# Values estimated by a neural network for real and hypothetical materials (not simulated directly)

orthorhombic Sc5In (space group No. 65), In vacancy diffusion, path: the easiest by ML-r2SCAN on a learned potential's paths => migration energy barrier 1.81 eV
In0.25Al0.6875Ga0.0625As/Si heterostructure (substrate: GaAs(001)) by ML-HSE06 + SOC (remark: this method failed a lab check) => conduction band lineup (Si measured from In0.25Al0.6875Ga0.0625As) -0.76 eV
orthorhombic MgGa8CoAu7 (space group No. 57) by ML-DFT (r2SCAN) => bare plasma frequency ω_pl 4.53 eV
monoclinic Li2Ge(OH)6·2H2O (space group No. 14), (010) face by ML-r2SCAN+rVV10 => ionization energy 6.50 eV
triclinic Sr6Mg4Te5Se5 (space group No. 2) by ML-DFT (r2SCAN) => elastic shear modulus 22.3 GPa
trigonal MgPt3Ga2 (space group No. 164), neutral Ga vacancy (VGa), under gallium-rich conditions by ML-DFT (r2SCAN) => formation enthalpy 0.42 eV
monoclinic Sr2InSn (space group No. 11), (10-3) face by ML-DFT (r2SCAN) => vacuum work function 3.20 eV
rhombohedral Ni2NbSi2 (space group No. 148) by ML-DFT (r2SCAN) => K_0 203 GPa
orthorhombic ZnGa2GeN4 (space group No. 31), temperature: 300 by ML-r2SCAN+rVV10 => κ_L (avg., isotopically pure, 300 K, r2SCAN-BTE) 101 W/(m K)
orthorhombic ZrAuHf (space group No. 62), (210) face by ML-DFT (r2SCAN) => DFT-r2SCAN NH3 adsorption energy -1.37 eV
orthorhombic MgPd6Ga5 (space group No. 65), Mg–Pd antisite pair, charge: 0 by ML-DFT (r2SCAN) => antisite pair formation energy (nearby sites) 0.59 eV
La6Zr6Ni7P19 (space group P-3m1) by ML-r2SCAN, from the Fermi surface => mean intraband plasma frequency 2.19 eV
Sn3TaO (space group Pm-3m) by ML-DFT-PBEsol => resistivity ρ at 300 K 32.4 μΩ-cm
monoclinic Fe2VSe4 (space group No. 8), (010) face by ML-r2SCAN+rVV10 => vacuum work function 5.33 eV
CuAlO2(10-10) (P6_3/mmc)/Ca4Sb2O(001) (I4/mmm) heterojunction by ML-r2SCAN+rVV10 with HSE06 band edges => valence band lineup (CuAlO2 measured from Ca4Sb2O) -2.34 eV
Ba2SiO4 (space group Pnma), Ge on O's site, in the growth that favours it most by ML-r2SCAN with HSE06 band edges (remark: further charges may be stable) => defect formation energy at mid-gap 3.40 eV